* NdPrF₆ (Pmc2₁): ML-r²SCAN and HSE06 electronic permittivity 2.5
* La₁₅Te₁₄Pd₂Ru₆ (Cmce), one ruthenium and one lanthanum atom with their lattice sites swapped, charge: 0: ML-r²SCAN energy to exchange two nearby atoms 4.1 eV